Surrogate-model predictions

orthorhombic CoB(210) deposited on TiSi$_2$(010) (Cmcm); ML-r²SCAN+rVV10; work of separation W$_{sep}$: 4 J m-2
cubic TiW(100) [bcc (100)] deposited on cubic CdTe(110); ML-r²SCAN+rVV10 (remark: this method failed a lab check: work of separation); work of separation W$_{sep}$: 1.8 J m-2
tetragonal Mo$_2$B(001) deposited on cubic BaO(100); ML-r²SCAN+rVV10 (remark: this method failed a lab check: work of separation); work of separation W$_{sep}$: 1.4 J m-2
anti-ThCr2Si2-type Gd$_2$BiO$_2$(103) deposited on hexagonal NbSe$_2$(0001); ML-r²SCAN+rVV10; work of separation W$_{sep}$: 1 J m-2